Ti3LaSb6O18 (space group P31m), at a temperature of 300 K | ML-DFT (r2SCAN) | isotope-pure lattice thermal conductivity (LTC): 1.92 W/m·K
HfLa2O5 (space group Pnma), temperature: 300 | ML-r2SCAN+rVV10 | average LTC at 300 K excluding isotope scattering, from r2SCAN Boltzmann transport calculations: 4.2 W/m·K
DySF (space group P63mc), at a temperature of 300 K | ML-DFT (r2SCAN) | isotope-pure lattice thermal conductivity (LTC): 5.1 W/m·K
Ta2Al2BeO9 (space group Cc), at a temperature of 300 K | ML-DFT (r2SCAN) | isotope-pure lattice thermal conductivity (LTC): 8.8 W/m·K
CaTeO4 (space group Imma), at a temperature of 300 K | ML-r2SCAN+U | isotope-pure lattice thermal conductivity (LTC): 6.0 W/m·K
Zn3BeS4 (space group R3m) | ML-r2SCAN+rVV10 | average LTC at 300 K excluding isotope scattering, from r2SCAN Boltzmann transport calculations: 20.6 W/m·K
Ce4CaTe7 (space group P-3m1) | ML-r2SCAN+rVV10 | average LTC at 300 K excluding isotope scattering, from r2SCAN Boltzmann transport calculations: 1.75 W/m·K
CaAl12O19 (space group P63mc), at 300 K | ML-DFT (r2SCAN) | isotope-pure lattice thermal conductivity (LTC): 3.6 W/m·K
HMgMnO4 (space group Cmcm), at a temperature of 300 K | ML-DFT (r2SCAN) | isotope-pure lattice thermal conductivity (LTC): 13.1 W/m·K
BeCo2O4 (space group Pc) | ML-DFT (r2SCAN) | average LTC at 300 K excluding isotope scattering, from r2SCAN Boltzmann transport calculations: 66 W/m·K
tetragonal NbLaO4, at a temperature of 300 K | ML-DFT (r2SCAN) | isotope-pure lattice thermal conductivity (LTC): 3.23 W/m·K
PdInF6 (space group P-1), at 300 K | ML-r2SCAN+U | isotope-pure lattice thermal conductivity (LTC): 5.6 W/m·K
In2AgSbTe2 (space group I-4m2), at a temperature of 300 K | ML-r2SCAN+rVV10 | isotope-pure lattice thermal conductivity (LTC): 2.19 W/m·K
Ba3MgGeWO9 (space group P63mc), at 300 K | ML-DFT (r2SCAN) | isotope-pure lattice thermal conductivity (LTC): 2.96 W/m·K
NaAlMo2O8 (space group C2/c), at 300 K | ML-DFT (r2SCAN) | isotope-pure lattice thermal conductivity (LTC): 1.48 W/m·K
ThSiC2 (space group Cmce), temperature: 300 | ML-r2SCAN+rVV10 | average LTC at 300 K excluding isotope scattering, from r2SCAN Boltzmann transport calculations: 9.0 W/m·K
Rb4Cd5Cu6Sn5Se5S15 (space group P-1) | ML-DFT (r2SCAN) | average LTC at 300 K excluding isotope scattering, from r2SCAN Boltzmann transport calculations: 0.55 W/m·K
Zr3TiO8 (space group P-1), at 300 K | ML-DFT (r2SCAN) | isotope-pure lattice thermal conductivity (LTC): 4.7 W/m·K
FrCs2La2AuS4 (space group P1), temperature: 300 | ML-DFT (r2SCAN) | average LTC at 300 K excluding isotope scattering, from r2SCAN Boltzmann transport calculations: 0.81 W/m·K
Y2Sr2O5 (space group Pnnm), at a temperature of 300 K | ML-DFT (r2SCAN) | isotope-pure lattice thermal conductivity (LTC): 4.5 W/m·K
CsAgO2 (space group Cmcm), at 300 K | ML-DFT (r2SCAN) | isotope-pure lattice thermal conductivity (LTC): 3.8 W/m·K
Ag3AsS4 (space group Pmn21), at 300 K | ML-DFT (r2SCAN) | isotope-pure lattice thermal conductivity (LTC): 0.37 W/m·K
MoAgPO4F2 (space group I-4), at a temperature of 300 K | ML-r2SCAN+rVV10 | isotope-pure lattice thermal conductivity (LTC): 1.33 W/m·K
SrMg2At6 (space group Cm) | ML-r2SCAN+rVV10 | average LTC at 300 K excluding isotope scattering, from r2SCAN Boltzmann transport calculations: 0.44 W/m·K